A fitted model's guesses for known or invented materials.

formula; space group; system; functional; remark; result
VSn6Zn5; P2/m; -; ML-r²SCAN; -; E_f 0.07 eV per atom
Cu2GeS3; Fdd2; at 300 K; ML-r²SCAN; -; lattice thermal conductivity without isotope scattering 5.3 W/m-K
CdTe/Hg0.625Zn0.375Te on CdTe(110); -; -; ML-HSE06 + SOC; this method failed a lab check; Ev(CdTe) - Ev(Hg₀.₆₂₅Zn₀.₃₇₅Te) -0.37 eV
melt-quenched amorphous Sn₂₁.₄B₁₀.₄In₃.₉O₆₄.₃; -; -; ML-r2SCAN+rVV10; a learned potential made the glass; density 5.67 g/cm3